# Properties predicted by machine learning (not simulated directly)

Formula & Functional & Valence offset (film less substrate) [eV] \\
\hline
P-3m1 MgBr2(0001) on Pnma LaBO3(100) & ML-r2SCAN+rVV10 with HSE06 band edges & -0.94 \\
Fm-3m PbTe(100) on Pnma BaSi2O5(100) & ML-r2SCAN+rVV10 with HSE06 band edges & 2.89 \\
Fd-3m Mg$_2$GeO$_4$(111) on top of Fd-3m CoCr$_2$O$_4$(111), fit 2 & ML-r2SCAN+rVV10 with HSE06 band edges & -1.97 \\
Fm-3m LiCl(100) on top of P4$_2$/mnm TiO$_2$(101) & ML-r2SCAN+rVV10 with HSE06 band edges & -0.63 \\